Approximate values from a learned model for materials that may not exist.

AuNi<sub>4</sub>CoZr<sub>5</sub> (space group No. 15) was studied in ML-DFT (r2SCAN), where its interband ε2 (1.25 eV) equals 35.2. Pd<sub>3</sub>Sb (space group No. 63) was studied in ML-DFT (r2SCAN), where its interband ε2 (1.25 eV) equals 25.6.